Estimates, from a fitted model

Columns: ML-estimated highest zone-centre phonon frequency [cm⁻¹]; ML-estimated Young's modulus [GPa]
YbAg2Si2 430, 115
As0.7Bi0.3 200, 65
BaK3P4BiO14 1100, 64
ErInO3 630, 175
Rb2Li3Ta3PtF24 730, 34.4
TeBi2S2 (R-3m) 230, 53